Surrogate-model predictions

Calculations on the Be_In-Zn_Ga pair in crystalline InGaZnO4, with Ga and Zn ordered in rows with ML-estimated HSE06 yield a E_B (neutral) of 0.49 eV.